# A fitted model's guesses for real and hypothetical materials (not first-principles results)

MgNF [R32] by ML-r²SCAN shifted to the HSE06 gap -> birefringence at long wavelengths 0.255
Mn3Cr(AsO4)6 [R3] by ML-r²SCAN+U shifted to the HSE06 gap -> birefringence at long wavelengths 0.033
RbSnTeS2 [P-1] by ML-r²SCAN+rVV10 shifted to the HSE06 gap -> birefringence at long wavelengths 0.46
SnMgLi2Cl6 [R3] by ML-r²SCAN shifted to the HSE06 gap -> birefringence at long wavelengths 0.0169
In3Se2SF15 [P4/m] by ML-r²SCAN+rVV10 shifted to the HSE06 gap -> birefringence at long wavelengths 0.081
BeNaRbCl4 [P21/m] by ML-r²SCAN+rVV10 shifted to the HSE06 gap -> birefringence at long wavelengths 0.0089
IrSn2CaO8 [Pnma] by ML-r²SCAN shifted to the HSE06 gap -> birefringence at long wavelengths 0.37
La3AgSnSe7 [P63] by ML-r²SCAN+rVV10 shifted to the HSE06 gap -> birefringence at long wavelengths 0.031